Approximate values from a learned model for materials that may not exist (not first-principles results):

ML-DFT (r2SCAN) run on MgSiN2 (space group No. 122) finished: conduction-band effective mass = 0.43 m0
ML-r²SCAN+rVV10 run on K4Cu2Te2S (space group No. 2) finished: conduction-band effective mass = 0.40 m0